Within ML-HSE06, Ac4Ca3Na4H22 (space group Cc, #9) is found to have a predicted band gap of 3.24 eV.
CrGaK2Te4 (space group I-4, #82) was studied in ML-HSE06, where its predicted band gap equals 1.02 eV.
Within ML-DD-r²SCANH with spin-orbit coupling, Be2Nd2SiO7 (space group R32, #155) (remark: 4f levels left out) is found to have a predicted band gap of 7.62 eV.
Pd9Bi2Ag9NiLa6 (space group R3m, #160) was studied in ML-HSE06, where its predicted band gap equals 0.00 eV.
Within ML-HSE06, C19H15BrN2O (space group P-1) is found to have a predicted band gap of 3.38 eV.
KVO2(RuO3) (space group P212121) was studied in ML-HSE06, where its predicted band gap equals 1.93 eV.
Within ML-HSE06, V3TeAs7 (space group P3m1, #156) is found to have a predicted band gap of 0.14 eV.
Sn2KFrPS8 (space group P-1, #2) was studied in ML-HSE06, where its predicted band gap equals 2.69 eV.